Machine-learning estimates, not calculations

With ML-estimated r2SCAN meta-GGA, we obtain for migration of the nitrogen interstitial in HfSiO$_4$ (space group I4$_1$/amd, no. 141) (zircon-type, q=-1) a migration barrier of 1.19 eV.
With surrogate HSE06 hybrid DFT, we obtain for interstitial Cl next to interstitial F in theta-Al2O3 (space group C2/m) a binding energy (positive if they attract) (Cl_i(+1) + F_i(+1) → Cl_i–F_i(+2)) of 0.73 eV.
With ML-HSE06 hybrid DFT, we obtain for the (Cd$_\text{Zr}$–W$_\text{Hf}$) defect complex in ordered Hf$_{0.5}$Zr$_{0.5}$O$_2$ (space group Pc, no. 7) (an ordered alloy) a binding energy (positive if they attract) (Fermi level at mid-gap) of 1.01 eV.
Calculations on the (Cu$_\text{i}$–H$_\text{i}$) defect complex in ceria (CeO$_2$) (space group Fm-3m, no. 225) with surrogate HSE06 hybrid DFT yield a binding energy (positive if they attract) (between neutral defects) of 0.74 eV.
With surrogate HSE06 hybrid DFT, we obtain for the (Zn$_\text{Ga}$–Cl$_\text{i}$) defect complex in monoclinic Ga$_2$O$_3$ a binding energy (positive if they attract) (Zn_Ga(-1) + Cl_i(0) → Zn_Ga–Cl_i(-1)) of 0.43 eV.
Calculations on the (Ge$_\text{Ga}$–Zr$_\text{Ga}$) defect complex in wurtzite GaN (space group P6$_3$mc, no. 186) with ML-predicted HSE06 hybrid DFT (remark: shallow levels aren't counted) yield a transition level below conduction band (+2/+1) of 0.04 eV.
With ML-predicted HSE06 hybrid DFT, we obtain for the (Sn$_\text{In}$–Y$_\text{In}$) defect complex in CuAu-I ordered In$_{0.5}$Ga$_{0.5}$As (space group P-4m2, no. 115) (an ordered alloy) a binding energy (positive if they attract) (Sn_In(+1) + Y_In(0) → Sn_In–Y_In(+1)) of -0.02 eV.
With surrogate HSE06 hybrid DFT, we obtain for the (Cl$_\text{P}$–Ti$_\text{Ga}$) defect complex in zinc-blende GaP (space group F-43m, no. 216) (remark: shallow levels aren't counted) a transition level below conduction band (0/-1) of 0.23 eV.